# Neural-network predictions for materials that may not exist (not calculations)

Within ML-r2SCAN+rVV10, cubic BeMg3Se4 [No. 215] is found to have a predicted least direct gap of 3.31 eV. Within ML-HSE06, monoclinic Ga14Ni7O43Sn7W [No. 7] is found to have a predicted least direct gap of 1.30 eV. Within ML-r2SCAN+rVV10, BiBrCl2 [Pm] is found to have a predicted least direct gap of 3.36 eV. Within ML-r²SCAN, monoclinic CuF7GaNa2 [No. 12] is found to have a predicted least direct gap of 1.61 eV. Within ML-r2SCAN+rVV10, monoclinic Ba3BeMg2Te12 [No. 4] is found to have a predicted least direct gap of 1.01 eV. orthorhombic AgKPaTe3 [No. 63] was studied in ML-r2SCAN+rVV10, where its predicted least direct gap equals 0.75 eV. Within ML-r2SCAN+rVV10, hexagonal ordered YSe0.75S0.25 [No. 186] is found to have a predicted least direct gap of 0.48 eV. Np2TiSeI5 [P-1] was studied in ML-HSE06, where its predicted least direct gap equals 1.65 eV. monoclinic Ca2K3PaSe6 [No. 12] was studied in ML-r²SCAN, where its predicted least direct gap equals 2.12 eV. monoclinic At5TeTiZn [No. 4] was studied in ML-HSE06, where its predicted least direct gap equals 1.49 eV. Within ML-HSE06, NaYZnAs2 [P21] is found to have a predicted least direct gap of 1.40 eV. Within ML-GW (G₀W₀@r2SCAN), Zn3BeTe4 [I-42m] is found to have a predicted least direct gap of 3.13 eV. Within ML-HSE06, monoclinic BrO3PoRb [No. 11] is found to have a predicted least direct gap of 3.10 eV. Within ML-HSE06, orthorhombic Br8CsH2Pu [No. 43] is found to have a predicted least direct gap of 1.62 eV. Within ML-r²SCAN, monoclinic AsH2O3RbS [No. 8] is found to have a predicted least direct gap of 4.17 eV. rhombohedral Br12CZr6 [No. 148] was studied in ML-HSE06, where its predicted least direct gap equals 0.83 eV. Within ML-r²SCAN, ZnRaGaTaO6 [Pc] is found to have a predicted least direct gap of 3.95 eV. monoclinic Cr3Fe2In2MgO16 [No. 4] was studied in ML-r2SCAN+U, where its predicted least direct gap equals 2.25 eV. Within ML-r2SCAN+U, monoclinic Ba2GaMnO7Ru [No. 8] is found to have a predicted least direct gap of 0.67 eV. In3O4 [P312] was studied in ML-GW (G₀W₀@HSE06), where its predicted least direct gap equals 2.47 eV. PbCuTeO6 [P42nm] was studied in ML-HSE06, where its predicted least direct gap equals 1.89 eV. triclinic Br3H10O4P14Se5 [No. 2] was studied in ML-r2SCAN+rVV10, where its predicted least direct gap equals 1.72 eV. monoclinic Br8Na2PbU [No. 10] was studied in ML-HSE06, where its predicted least direct gap equals 2.65 eV. Within ML-HSE06, Ba2SnP2 [P21/c] is found to have a predicted least direct gap of 1.08 eV.